A fitted model's guesses for materials that may not exist (not simulated directly):

| formula | space group | case | method | remark | result |
|---|---|---|---|---|---|
| CeNi4P3 | P4/mmm, tetragonal | - | ML-r2SCAN | - | shear modulus 67 GPa |
| Al2S2Se | Imm2 | - | ML-r2SCAN and r2SCAN+rVV10 | - | electronic permittivity 4.85 |
| AgCd2GaS4 | I-42m | Cd on Ag's site | ML-r2SCAN with HSE06 band edges | further charges may be stable | transition level above valence band (+1/0) 2.07 eV |
| GaAs/Al0.5625Ga0.4375P heterojunction on GaAs0.125P0.875(001) | - | - | ML-HSE06 + spin-orbit coupling | this method failed a lab check | electron barrier from the first layer into the second -0.28 eV |
| a-Te-Ge-Ga (31 at.% Ge and 15 at.% Ga, balance Te) | - | - | ML-r2SCAN+rVV10 | a learned potential made the glass | density 5.40 g/cm³ |
| Ca7MgZn2 | I4/mmm | - | ML-r2SCAN | - | plasma frequency 3.10 eV |
| La2Zr2O7(110) (Fd-3m)/SrCO3(100) (Pnma) | - | - | ML-r2SCAN+rVV10 | this method failed a lab check | work of separation 0.74 J/m² |
| C2H10N2S4W | P212121, orthorhombic | - | ML-HSE06 | - | estimated band gap 3.00 eV |
| MoS2 monolayer with a Zr0.6Er0.4O1.8 overlayer | - | - | ML-r2SCAN with hybrid band edges | a learned potential made the glass; this method failed a lab check; 4f levels left out | electron barrier 2.66 eV |
| WB(112)–Cr(110) interface | - | - | ML-r2SCAN+rVV10 | this method failed a lab check | work of separation 4.48 J/m² |
| La2Cu2O5 | I-4, tetragonal | - | ML-r2SCAN+U | - | electron effective mass 3.7 m_e |
| NbOBr3 | C2/m | - | ML-r2SCAN+rVV10 | without LO-TO splitting | highest zone-center phonon 658 cm-1 |
| CaYF5 | C2/c, monoclinic | - | ML-HSE06 | - | estimated band gap 9.60 eV |
| K3AuS2 | R-3c | - | ML-r2SCAN | - | formation energy -1.12 eV/atom |
| NaRhO2 | P63/mmc, hexagonal | point defect F_O | ML-HSE06 | further charges may be stable | transition level above valence band (0/-1) 2.36 eV |
| InBi on CdS(000-1) | - | - | ML-r2SCAN with HSE06 band edges | this method failed a lab check | electron barrier 0.46 eV |
| ScPS4 | Cmc21, orthorhombic | - | ML-r2SCAN | - | shear modulus 12.3 GPa |
| Y2ZnP2O | C2/m, monoclinic | - | ML-r2SCAN | - | estimated band gap 0.78 eV |
| amorphous indium phosphorus tin oxide (In0.83P0.12Sn0.05O1.645) | - | - | ML-r2SCAN+rVV10 | a learned potential made the glass | formation energy -1.91 eV/atom |
| HoRh2Si | I4/mmm | (103) surface | an ML model of the study of adsorption in HSE06+D4 (starting from r2SCAN's structures) | - | adsorption energy of H by HSE06+D4 -0.80 eV |
| amorphous Ge2Dy2O7 on GaN | - | - | ML-r2SCAN with hybrid band edges | a learned potential made the glass; this method failed a lab check; 4f levels left out | electron barrier 1.36 eV |
| Fe6GaGe | Cmc21, orthorhombic | - | ML-r2SCAN | - | resistivity at 300 K 24.4 μΩ cm |
| Nb2Si12H3C12O4F5 | Imm2 | - | ML-r2SCAN and HSE06 | - | static dielectric constant 6.8 |
| Ta2O5(111)–Re(0001) interface | - | - | ML-r2SCAN+rVV10 | this method failed a lab check | work of separation 1.50 J/m² |